# Learned estimates of DFT results for real and hypothetical materials (not simulated directly)

| Formula | Symmetry | System | Method | Remark | Result |
|---|---|---|---|---|---|
| As4S4 | P21/c | O_As defect | an ML model of the study of a defect (r2SCAN+rVV10, against HSE06's band edges) | further charges may be stable | energy of formation of the defect with the Fermi energy at the gap centre, in the growth limit that favours it 1.61 eV |
| (201)-oriented VRuIr6 surface | P4/mmm | - | ML-DFT-r2SCAN | - | γ_surf 2.93 J m-2 |
| MgBe3Ni4Se8 | P-4 | V_Se^{×} defect, Se-rich | ML-r2SCAN+rVV10 | - | formation energy 3.02 eV |
| CsSbTeO6 | P312 | - | ML-DFT-r2SCAN | - | isotopically pure average lattice thermal conductivity at 300 K (r2SCAN, BTE) 5.4 W/mK |
| GeSb | I41/amd | (112) surface | ML-RPBE | - | *CH3 adsorption energy ΔE from RPBE 0.85 eV |
| a-Al2O3–SiO2–B2O3–MgO (26.2 mol% Al2O3, 41.4 mol% SiO2, 11.7 mol% B2O3, 20.7 mol% MgO) | - | - | ML-DFT-r2SCAN | a learned potential made the glass | zero-frequency dielectric constant 6.09 |
| Hf2Pd on O-terminated diamond(110) | - | - | ML-DFT-r2SCAN | - | specific interfacial energy -4.38 J m-2 |
| Mn | I-43m | Cr at infinite dilution | ML-DFT-r2SCAN | - | E_sol relative to the pure solute element -0.16 eV |
| BaSr2Ti3F18 | Fm-3m | - | ML-DFT-r2SCAN | - | m_h 15.0 m0 |
| Bi2SiO4 | I41/a | - | ML-DFT-HSE06 | - | predicted E_gap 0.03 eV |
| a-Ge13Sb87 (at.%) | - | - | ML-r2SCAN+rVV10 | a learned potential made the glass | elastic modulus 33.0 GPa |
| ordered In0.5Al0.5Se | Pnma | - | ML-DFT-r2SCAN | - | high-frequency dielectric constant 7.87 |
| ScBeInC | P-6m2 | V_C^{×} defect, C-rich | ML-DFT-PBEsol | - | formation energy 1.94 eV |
| amorphous Ba40Ga35Al25 oxide | - | - | ML-r2SCAN+rVV10 | a learned potential made the glass | elastic modulus 61 GPa |
| a-Hf0.39Ca0.25Si0.21Sr0.15O1.27N0.22 | - | - | ML-r2SCAN+rVV10 | a learned potential made the glass | density 5.75 g/cm3 |
| SrZrxHf1−xO3 (x = 0.25)/LaInO3 heterostructure, pseudomorphic on PbTiO3(001) | - | - | an ML model of a dielectric-dependent hybrid + spin-orbit coupling | this method failed a lab check | conduction band offset (second layer relative to the first layer) -0.58 eV |
| AgZnGaO3 | C222 | - | ML-DFT-r2SCAN | - | electron effective mass m* 0.29 m0 |
| Ti7BeB8C2 | P-3m1 | - | ML-DFT-PBEsol | - | shear modulus 224 GPa |
| Ta2FeCoSnSb | R3m | - | ML-DFT-r2SCAN | - | high-frequency dielectric constant 20.1 |
| (10-10)-oriented SiAs2O7 surface | P63/m | - | ML-DFT-r2SCAN | - | ionization energy 9.18 eV |
| ordered KBr0.8Cl0.2 | I4/m | - | ML-HSE06, on the structure from r2SCAN+rVV10 | - | HSE06 electronic dielectric constant 2.45 |
| Ni(111) on a ZnO(10−10) substrate | - | - | ML-r2SCAN+rVV10 with HSE06 band edges | - | electron barrier height 0.28 eV |
| Y(0001) on a Pb-terminated PbTiO3(100) substrate | - | - | ML-r2SCAN+rVV10 with HSE06 band edges | - | electron barrier height 0.53 eV |
| KNaS | P4/nmm | - | ML-r2SCAN+rVV10 | - | m_h 2.43 m0 |
| Pb3Sc4O12 | R3 | - | ML-DFT-r2SCAN | - | isotopically pure average lattice thermal conductivity at 300 K (r2SCAN, BTE) 3.9 W/mK |
| Ga2InSiAs4 | I-42m | - | ML-DFT-r2SCAN | - | bulk modulus B 65 GPa |
| PrCuW2O8 | P-1 | - | ML-DFT-r2SCAN | - | high-frequency dielectric constant 4.92 |
| Sb2(SO4)3 | P21/c | C on Sb's site | ML-r2SCAN with HSE06 band edges | further charges may be stable | transition level ε(0/−) measured from the VBM 2.13 eV |
| Na2Ag2ThS4 | C2/m | - | ML-DFT-r2SCAN | - | bulk modulus B 39.2 GPa |
| crystalline NbRu gate on a-Al2O3, interfacial oxygen 2 nm⁻² | - | - | ML-DFT-r2SCAN | a learned potential made the glass; this method failed a lab check | effective work function 4.36 eV |
| (011)-oriented BaErCuSe3 surface | Cmcm | from the bulk band edges | ML-DFT-HSE06 | 4f levels left out | ionization energy 5.71 eV |
| Sc6MgRh5 | Immm | - | ML-DFT-r2SCAN | - | ΔE_f -0.87 eV/atom |